Values estimated by a neural network (not first-principles results)

ML-r2SCAN+rVV10 with HSE06 band edges run on KAlF4(102) with a HfSi2(010) overlayer (remark: this method failed a lab check) finished: φBn = 2.14 eV
ML-r2SCAN+rVV10 run on orthorhombic cesium zinc arsenide Cs2ZnAs2 (Cmcm), temperature: 300 finished: κL (avg., isotopically pure, 300 K, r2SCAN-BTE) = 0.60 W m⁻¹ K⁻¹
ML-r2SCAN+rVV10 with HSE06 band edges run on Fm-3m Li3Sb(111) on F-43m GaAs(111)A, fit 4 finished: valence band offset of the film with respect to the substrate = 0.43 eV
ML-r2SCAN+rVV10 with HSE06 band edges run on SrTe (Fm-3m), interstitial H (remark: further charges may be stable) finished: (+1/0) thermodynamic transition level above the valence band edge = 1.15 eV